BeGa4S7 in Imm2 by ML-r2SCAN meta-GGA → modulus of elasticity in shear 30 GPa